The following values are all machine-learning estimates of the named functional's results, rather than calculations or measurements. Some random noise has been added.

For reference, the ML-r2SCAN separation energy per unit area (after relaxation, impurity kept on the side that minimizes the energy) for the Au(111)/rutile-type IrO2(110) interface after the addition of Cl at an areal density of 2.5 nm^-2 (remark: not checked against measurements) is about 0.5 J/m2.
At the ML-r2SCAN+rVV10 level, the relaxed work of adhesion for an interface holding 7.7 atoms of O per square nanometre between Pd(111) and PdCoO2(01-12) (delafossite structure) (remark: this method has passed no lab check, and failed one on pairs that react) is 1.7 J/m2.
For Li(110)/ζ-Fe2N-type Mo2C(111) with an amount of Ti equivalent to 1/4 ML between film and substrate (remark: this method has passed no lab check, and failed one on pairs that react), the work of separation (relaxed, with the impurity staying on whichever surface gives the lower energy) at the ML-r2SCAN+rVV10 level of theory is 2.4 J/m².
For the relaxed separation work (lower of the values for leaving the impurity on the film or on the substrate) of Nb(110) on NaCl(110) (rock salt structure) with H at an areal density of 4.6 nm^-2 trapped beneath the film (remark: this method failed a lab check: a work of adhesion's change between two substrates), ML-r2SCAN+rVV10 yields 0.67 J/m2.
With the ML-r2SCAN+rVV10 functional, the relaxed separation work (lower of the values for leaving the impurity on the film or on the substrate) for Pt(111) in contact with Al2SiO5(001) (andalusite structure) across an interface containing an amount of C equivalent to 0.88 ML (remark: this method failed a lab check: a work of adhesion's change between two substrates) works out to 1.1 J/m2.
The value we adopt for the ML-r2SCAN+rVV10 interfacial work of separation of Pt(111) on LiNbO3(11-20) (lithium niobate structure) with an amount of C equivalent to 0.83 ML trapped beneath the film (remark: this method failed a lab check: a work of adhesion's change between two substrates) is 1.33 J/m².
For a system consisting of In(101) on wurtzite-type ZnO(11-20) with B at a coverage of 1 ML trapped beneath the film (remark: not checked against measurements), the ML-r2SCAN relaxed work of separation is 0.39 J/m2.
Modelling ZrN(001) (rock salt structure) coated with Ag(001), with 3.8e14 atoms/cm² of H at the boundary (remark: not checked against measurements) with ML-r2SCAN, one finds that the relaxed separation energy per unit area is 1.1 J/m².
When the interface between Ir(111) and wurtzite-type GaN(10-10) containing Mn at a dose of 1.4e15 cm^-2 (remark: this method failed its lab check) is treated with ML-r2SCAN+rVV10, the relaxed work of separation is 3.58 J/m2.
Note on Fe(110) in contact with Zr-ended ZrB2(0001) (aluminium diboride structure) across an interface containing a sheet density of 3.8e14 Si atoms per cm² (remark: not checked against measurements): film-substrate work of separation (including relaxation, with the impurity remaining on the surface where it is more stable) with ML-r2SCAN is about 4.4 J/m2.
Modelling Ru(0001) bonded to SrF2(110) (fluorite structure) with 8.5e14 atoms/cm² of Al in between (remark: this method failed a lab check: a work of adhesion's change between two substrates) with ML-r2SCAN+rVV10, one finds that the relaxed work of separation (impurity left on the energetically preferred surface) is 0.8 J/m2.
The table lists the ML-r2SCAN+rVV10 relaxed work of separation (cost per unit area of detaching the film, with the impurity on the more favourable face) for Ga(010) in contact with Sr-ended cubic perovskite-type SrVO3(001) across an interface containing N at 1.12 monolayer coverage (remark: this method has passed no lab check, and failed one on pairs that react) as 0.5 J/m2.
The short answer is that the ML-r2SCAN film-substrate work of separation (including relaxation, with the impurity remaining on the surface where it is more stable) for rock salt-type KBr(001) coated with Rh(111), with a sheet density of 3.5e14 S atoms per cm² at the boundary (remark: not checked against measurements) is 0.01 J/m².
The ML-r2SCAN+rVV10 number for the work of separation after relaxation of Zn(0001)/C-ended WC(0001) (tungsten carbide structure) with a sheet density of 1.2e15 F atoms per cm² between film and substrate (remark: this method has passed no lab check, and failed one on pairs that react) is about 1.9 J/m².
